Estimates for ideal, clean interfaces

{"formula": "P4/mmm NbIr(100) on Pnma CaTiO3(001)", "xc": "ML-r2SCAN+rVV10", "remark": "this method failed a lab check: work of separation", "work of separation [J m-2]": 2.68}
{"formula": "TiSi2(111) [Fddd] grown on Sn(110)", "xc": "ML-r2SCAN+rVV10", "work of separation [J m-2]": 1.41}
{"formula": "Sn(101) grown on BAs(111)B", "xc": "ML-r2SCAN+rVV10", "remark": "this method failed a lab check: work of separation", "work of separation [J m-2]": 1.64}
{"formula": "Sb2Te(0001) grown on LaInO3(110)", "xc": "ML-r2SCAN+rVV10", "remark": "this method failed a lab check: work of separation", "work of separation [J m-2]": 0.39}